Surrogate-model predictions for real and hypothetical materials (not calculations).

* LaRh₂(110) (Fd-3m)/GaAs(110) (F-43m) Schottky contact: ML-r2SCAN+rVV10 with HSE06 band edges (remark: this method failed a lab check) Φ_Bn 0.8 eV
* MgBiS2Cl (Pnma), S vacancy, in the growth that favours it most: ML-r2SCAN with HSE06 band edges (remark: further charges may be stable) defect formation enthalpy with the Fermi energy at midgap 0.9 eV
* YbPd(110) (Pm-3m)/CdF₂(110) (Fm-3m) Schottky contact, lattice match 3: ML-r2SCAN+rVV10 with HSE06 band edges (remark: this method failed a lab check) Φ_Bn 0.0 eV
* monoclinic Dy₃LaS₆(001) surface (P2₁/m): ML-r2SCAN+rVV10 (remark: 4f levels left out) ionization energy 5.7 eV
* tetragonal Ga₃Zr(116) surface (I4/mmm): ML-r2SCAN γ_surf 1.3 J m-2
* tetragonal La₅AsSe₄(114) surface (I4/mmm): ML-r2SCAN+rVV10 γ_surf 0.8 J m-2
* hexagonal ordered Cd₂NiGe₀.₅Si₀.₅ (P6₃/mmc): ML-r2SCAN bulk modulus B_0 93 GPa
* orthorhombic CrAlZnS₄ (Imma): ML-r2SCAN and PBEsol+U low-frequency dielectric constant 12
* melt-quenched amorphous Ge₄₁Sb₃Te₅₆ (at.%): ML-r2SCAN+rVV10 (remark: a learned potential made the glass) modulus of elasticity 26 GPa
* La7C54 (P-31m): ML-r2SCAN Drude plasma energy ħΩ_p 4.1 eV
* triclinic Pt₄Zn₄Al₉CaRa₃ (P1): ML-r2SCAN Drude plasma energy ħΩ_p 3.3 eV
* YB₂(10-11) (P6/mmm) covered by TiAlN₂(001) (P4/mmm) [rock salt (100)], lattice match 4: ML-r2SCAN+rVV10 (remark: this method failed a lab check) interface separation energy 2.2 J m-2
* cubic Rh₂BaS₄ (Fd-3m), at T = 300 K: ML-r2SCAN lattice contribution to thermal conductivity in the isotopically pure limit 6 W/m-K
* tetragonal Ga₄RhYLaSi₂ (I4mm): ML-r2SCAN bulk modulus B_0 93 GPa
* Sr0.5Ca0.5SnO3/BaSn0.25Ti0.75O3 on NdScO3(001): an ML model of a dielectric-dependent hybrid+SOC (remark: this method failed a lab check) band offset CBM(BaSn₀.₂₅Ti₀.₇₅O₃) − CBM(Sr₀.₅Ca₀.₅SnO₃) -0.4 eV
* rhombohedral AlCu₆O₈Cl (R-3m): ML-r2SCAN Drude plasma energy ħΩ_p 1.0 eV
* trigonal ZnV₃Ti₂(11-22) surface (P-3m1): ML-r2SCAN E_vac − E_F 3.7 eV
* orthorhombic CrGe₂(041) surface (Cmmm): ML-r2SCAN E_vac − E_F 4.4 eV
* hexagonal Sn₄MnTa (P6₂22): ML-r2SCAN bulk modulus B_0 83 GPa
* trigonal PtNi₁₆Zn₂Zr₃Y₆(0001) surface (P3m1): ML-r2SCAN E_ads(N) from r2SCAN -1.1 eV
* rhombohedral Tl₂AlNa₃O₆ (R-3m): ML-r2SCAN+U estimated band gap 1.4 eV
* junction between In₀.₆₂₅Al₀.₃₇₅As₀.₂₅P₀.₇₅ and Al₀.₇₅Ga₀.₂₅As₀.₂₅Sb₀.₇₅ on GaSb(001): ML-HSE06+SOC (remark: this method failed a lab check) band offset VBM(In₀.₆₂₅Al₀.₃₇₅As₀.₂₅P₀.₇₅) − VBM(Al₀.₇₅Ga₀.₂₅As₀.₂₅Sb₀.₇₅) -0.4 eV
* rhombohedral Mg₂Rh₄ScLi(01-15) surface (R-3m): ML-r2SCAN γ_surf 1.8 J m-2
* monoclinic ZrCa₃Ge₂Te₄As₂O₂₄ (C2/m): ML-r2SCAN enthalpy of formation -1.9 eV/atom